Surrogate-model predictions for materials that may not exist:

the Cr2I5 bilayer was studied in ML-r2SCAN+rVV10 (remark: this method failed a lab check), where its interlayer separation energy equals 0.223 J/m2.

amorphous Sb83Sc17 oxynitride with 29% N was studied in ML-r2SCAN (remark: a learned potential made the glass), where its estimated Eg including tail states equals 2.09 eV.